Machine-learning estimates, not calculations

ML-estimated r2SCAN+rVV10 run on Pm-3m YMg(100) on P4/mmm CoPt(001) finished: work of separation = 4.16 J/m²
ML-estimated r2SCAN+rVV10 run on Sn(100) on CaTiO3(001) (orthorhombic perovskite structure) (remark: this method failed a lab check: a work of adhesion's change between two substrates) finished: work of separation = 0.55 J/m²
ML-estimated r2SCAN+rVV10 run on CsCl-type SmRh(110) with a trigonal TiSe2(0001) overlayer finished: work of separation = 1.62 J/m²
ML-estimated r2SCAN+rVV10 run on cubic C(110) with a tetragonal BaHfN2(001) overlayer finished: work of separation = 1.06 J/m²
ML-estimated r2SCAN+rVV10 run on tetragonal BaTe3(101) with a tetragonal CuAl2(101) overlayer (remark: this method failed a lab check: work of separation) finished: work of separation = 1.1 J/m²
ML-estimated r2SCAN+rVV10 run on P6/mmm YSi2(10-10) on Pnma Nb2C(011) finished: work of separation = 2.58 J/m²
ML-estimated r2SCAN+rVV10 run on cubic GaP(100) with a tetragonal Cu2CdSiTe4(001) overlayer finished: work of separation = 0.75 J/m²
ML-estimated r2SCAN+rVV10 run on orthorhombic PdF4(100) with a bcc Nb(110) overlayer (remark: this method failed a lab check: work of separation) finished: work of separation = 7.1 J/m²